Estimates, from a fitted model

Columns: ML-estimated C_44 [GPa]; ML-estimated atomic volume [Å³/atom]
Rb6TmVB12O25: 18.6 13.9
Nb0.38V0.62: 34.9 15.5
TiPt12: 96 15.1
Na3Ge2Br11: 6.7 31
RbTl3I4: 6.4 41
HgVO3: 24.0 13.8
Hf0.8Zr0.2: 50 22
Fe0.35Ni0.65: 114 11.3
Zn0.4Cu0.6O: 25.8 10.8
Rh0.06Ru0.94S1.96: 104 14.7
Cr0.79W0.21 (Im-3m): 112 12.6
KSrF3: 17.0 18.8
Se5O4F22: 4.35 15.1
KClF6: 7.8 14.6
In0.6Y0.4N: 62 15.4
MgAg0.25Pd0.75: 41.2 16.3
Zn2.43Fe0.47Ba0.12Al1.8216Sc0.1584Si3O12: 78 10.1
Cr(SH)3 (R-3): 14.1 15.1
Bi0.85Na3Sb0.15: 10.2 30
KC3: 4.74 18.7
Sb7P3: 31.2 26
MgTa2Pb3O9: 76 13.4
Hf0.89Y0.11O1.909: 72 11.7
Ti3Co: 41.2 15.2
Mn0.75Os0.25: 137 13.0
BaY5P3O16: 59 12.9
Mn0.7Ba0.3O: 62 13.9
Fe0.91Mn0.09: 118 12.0
FeI3: 7.6 36
Zn3Pb2Br4Cl6: 9.2 28
Al2NiSnO6: 106 9.8
Zr0.84Gd0.16O1.909: 69 12.1